These calculated values have been blurred a little, so none is exact.

This section concerns $\mathrm{H_{i}}$–$\mathrm{Va_{Se}}$ in zinc blende ZnSe, whose metastable transition level above valence band (0/-1) in approximate r²SCAN is 1.51 eV.
Entry for the C-doped Ru (20$\bar{2}$1) GB (interstitial site 1): approximate r2SCAN (Ansatz, on a learned potential's structure, coarse mesh) segregation energy per defect = about -1.15 eV.
Based on approximate r²SCAN, the partition energy (inside In0.5Ga0.5As less inside InP) for the Be-on-Ga or Be-on-In substitutional defect at the interface of In$_{0.5}$Ga$_{0.5}$As on (001) InP (at a coverage of 1.43 × 10¹⁴ atoms cm⁻²) is estimated at about -0.2 eV.
Next is N migration by the vacancy mechanism in Ge (Fd-3m, diamond-cubic, on Ge's site, paired with a vacancy of Ge, charge -1) (remark: At the lowest form or the saddle a carrier is only weakly bound, and spreads over much of the supercell), where approximate HSE06 puts the migration barrier (in all three dimensions) at 3.2 eV.
If you need the metastable transition level above valence band (+2/+1) for Ge on Al's site next to Zr on Al's site in alpha-Al2O3 (R-3c), approximate HSE06 gives 5.8 eV.
In the approximate r2SCAN (Ansatz, on VASP's structure) description of B substituting for Ge in the film of an amorphous Ti$_{0.50}$(Si,Ge)0.50 contact on Si$_{0.5}$Ge$_{0.5}$ (site 3, 5 Ti and 2 Ge neighbors, sample 3), the segregation energy from the bulk is about -0.1 eV.
We consider $\mathrm{Va_{O}}$–$\mathrm{Va_{In}}$ in c-indium oxide, for which the approximate HSE06 metastable transition level below conduction band (0/-1) is about 1.14 eV.
We consider I41/amd Mg2NF(001) on R-3m Ba3As2O8(0001), for which the approximate r2SCAN+rVV10 with HSE06 band edges valence offset (film less substrate) is 2.2 eV.
For a system consisting of $\mathrm{Mg_{Si}}$–$\mathrm{As_{Si}}$ in 4H-silicon carbide, the approximate r²SCAN binding energy (positive if they attract) (As_Si(+1) + Mg_Si(-2) → As_Si–Mg_Si(-1)) is about 0.51 eV.
Using approximate r²SCAN, we find that the migration barrier (along [0 0 1]) for migration of the helium interstitial in rutile titanium dioxide (#136, net charge 0) is 0.3 eV.
As for Pm-3m MgPd(100) on 6H SiC(10-10) (remark: this method failed a lab check: a barrier's change between two metals on one substrate), the hole barrier with approximate r2SCAN+rVV10 with HSE06 band edges comes out at about 1.33 eV.
The energy relative to the main interface site (in place of Si, in the second atomic layer of Si) obtained with approximate r²SCAN for substitutional C on Ge or Si sites at the Si$_{0.5}$Ge$_{0.5}$/Si(110) interface (at a coverage of 1.19 × 10¹⁴ atoms cm⁻²) (remark: the alloy is an ordered stand-in) is about 0.0 eV.
As for 1L-SnSe contacted by In(101), the unrelaxed work of separation with approximate r2SCAN+rVV10 comes out at about 0.37 J/m².
Approximate r²SCAN | $\mathrm{Va_{Rh}}$-mediated $\mathrm{Al_{Rh}}$ diffusion in fcc rhodium (#225) | activation energy of diffusion | about 3.97 eV
The approximate r²SCAN prediction for the activation energy of diffusion of Au migration by the vacancy mechanism in Ti (P63/mmc, hcp, on Ti's site, paired with a vacancy of Ti) is 2.8 eV.
System: $\mathrm{C_{O}}$–$\mathrm{Al_{In}}$ in bixbyite indium oxide; functional: approximate HSE06; transition level below conduction band (+4/+2): about 0.25 eV.
